Neural-network predictions for known or invented materials.

Compound  Symmetry  Theory  Reflectivity at the bottom of the spectral dip [%]
BaGaSb2Ru  R-3m  ML-r2SCAN+rVV10  40.5
Sc3PdAl3Si2  P-62m  ML-DFT (r2SCAN)  46.4